Estimates, from a fitted model

For each compound: ML-estimated volume per atom [Å³]; ML-estimated shear modulus G [GPa]
B$_{11}$H$_{8}$S$_{5}$ | 13.3, 7.9
Ba3Nb5O15 | 13.8, 65
Rb2LiV3Sb2O12 | 14.7, 32
CaGe2Ru2 | 18.1, 51
Ni$_{7}$C$_{3}$ | 9.4, 72
MnCoF$_{6}$ | 12.0, 32
Sn$_{5}$S$_{2}$Br$_{6}$ | 29, 11
Nb$_{5}$As$_{4}$ | 17.9, 75
MoSe$_{2}$O$_{9}$ | 14.6, 15
Li4Co7V6O24 | 10.8, 49
LiSrBe$_{2}$B$_{2}$O$_{6}$F | 9.9, 50
TmAsO | 16.8, 45
Cu$_{3}$DyTb$_{4}$O$_{12}$ | 12.1, 71
Ba$_{6}$CsNdSi$_{4}$O$_{16}$ | 16.4, 38
RbGd$_{2}$Al$_{2}$Ag$_{3}$S$_{8}$ | 23, 23
SrCrS$_{4}$ | 23, 18